Estimates, from a fitted model

Recall that the ML-estimated thermal conductivity of CoBS is 6.4 W/(m K).